Surrogate-model predictions

- P2_1/c ZnAs2(100) with a P6_3mc MgTe(11-20) overlayer: estimated r2SCAN+rVV10 work of separation 0.8 J/m²
- I4/mcm Ta5Ge3(110) with a Fm-3m Pt(111) overlayer: estimated r2SCAN+rVV10 work of separation 5.4 J/m²